Learned estimates of DFT results for materials that may not exist

When the interface of CaHfO₃ with K₀.₅Ag₀.₅Ta₀.₅Nb₀.₅O₃ (substrate: SrHfO₃(001)) is calculated with an ML model of a dielectric-dependent hybrid with spin–orbit coupling (remark: this method failed a lab check), the hole barrier from CaHfO₃ into K₀.₅Ag₀.₅Ta₀.₅Nb₀.₅O₃ is -0.7 eV. When Be₃Ir₂ (I4/mmm, No. 139) is calculated with ML-HSE06 hybrid DFT, the estimated band-gap energy is 0.0 eV.